# Estimates from a network trained on simulations (not first-principles results)

We ran ML-r²SCAN on Ni2IrZn [Amm2] and found that its absorption of a small sphere in water (400 to 700 nm) is 14.2 μm²/μm³.

We ran ML-r²SCAN on NiCr2 [P63/mmc] and found that its absorption of a small sphere in water (400 to 700 nm) is 8.75 μm²/μm³.